ML estimates for possibly hypothetical materials:

We ran ML-r2SCAN meta-GGA on In4Au2Pr [Pnma] (remark: 4f moments left out) and found that its magnetic moment is 0.00 μB/atom.

We ran ML-r²SCAN+U on NiP2O7 [P21] and found that its magnetic moment is 0.00 μB/atom.

We ran ML-r2SCAN meta-GGA on Ti2Ba3O7 [Cmcm] and found that its magnetic moment is 0.00 μB/atom.

We ran ML-r2SCAN meta-GGA on NiFeCr4B4 [P-1] and found that its magnetic moment is 0.00 μB/atom.